Approximate values from a learned model for materials that may not exist.

We ran ML-r2SCAN meta-GGA on MgZnRhCu [F4̄3m] and found that its atomization energy per atom is 3.5 eV per atom.
We ran ML-r2SCAN meta-GGA on InCu₃Mg₄Sr₂ [P4̄m2] and found that its atomization energy per atom is 2.5 eV per atom.
We ran ML-r2SCAN+rVV10 on SmNaSe₂ [R3̄m] and found that its atomization energy per atom is 4.7 eV per atom.
When SrYIn2CuRh2Au [R3m] is calculated with ML-r2SCAN meta-GGA, the atomization energy per atom is 4.1 eV per atom.
We ran ML-r2SCAN meta-GGA on W₁₄Ag₂Re₁₄Sc₃C₂₂ [P2/m] and found that its atomization energy per atom is 7.4 eV per atom.
When Ag₄Li₆Ge₆AsO₂₁ [P4̄2m] is calculated with ML-r2SCAN meta-GGA, the atomization energy per atom is 4.3 eV per atom.
When MgZn4Ga [Cm] is calculated with ML-r2SCAN meta-GGA, the atomization energy per atom is 1.8 eV per atom.
We ran ML-r2SCAN meta-GGA on RhAg₆Cu₉In₂ [I4/mmm] and found that its atomization energy per atom is 3.4 eV per atom.
When Ga₂ZnPdTb [I4̄m2] is calculated with ML-r2SCAN meta-GGA, the atomization energy per atom is 3.8 eV per atom.
We ran ML-r2SCAN meta-GGA on AuRuB4 [P63/m] and found that its atomization energy per atom is 5.7 eV per atom.
When Zn₄AuNi [Cmcm] is calculated with ML-r2SCAN meta-GGA, the atomization energy per atom is 2.5 eV per atom.
When TaInSrO₅ [C2/c] is calculated with ML-r2SCAN meta-GGA, the atomization energy per atom is 6.1 eV per atom.
We ran ML-r2SCAN meta-GGA on Pb₇P₁₂S₉Cl₇ [P6₃mc] and found that its atomization energy per atom is 3.3 eV per atom.
We ran ML-r2SCAN meta-GGA on W₃Sb₂O₁₂ [P3̄m1] and found that its atomization energy per atom is 5.7 eV per atom.
When AlRh₃Ti₂ [Cmmm] is calculated with ML-r2SCAN meta-GGA, the atomization energy per atom is 5.8 eV per atom.
When ordered In₀.₈Ga₀.₂Cu [P4/mmm] is calculated with ML-r2SCAN meta-GGA, the atomization energy per atom is 3.2 eV per atom.
We ran ML-r2SCAN+rVV10 on Ca2NdTiBi [P4/mmm] and found that its atomization energy per atom is 3.6 eV per atom.
We ran ML-r2SCAN meta-GGA on PuNp₂Ba₃O₉ [C2/m] and found that its atomization energy per atom is 6.3 eV per atom.
We ran ML-r2SCAN meta-GGA on ordered CdSiAs₁.₅P₀.₅ [C2] and found that its atomization energy per atom is 3.2 eV per atom.
When NbB₂C₂ [P6̄m2] is calculated with ML-r2SCAN meta-GGA, the atomization energy per atom is 7.1 eV per atom.
We ran ML-r2SCAN+rVV10 on Li3GaCo2Au2O9 [P21/m] and found that its atomization energy per atom is 4.4 eV per atom.
We ran ML-r2SCAN+rVV10 on C₁₇H₁₃BrN₄O₂ [P1̄] and found that its atomization energy per atom is 5.1 eV per atom.
We ran ML-r2SCAN meta-GGA on GeRuO4 [Cmmm] and found that its atomization energy per atom is 5.1 eV per atom.
When Bi₂AgBa₂ [C2/m] is calculated with ML-r2SCAN+rVV10, the atomization energy per atom is 3.4 eV per atom.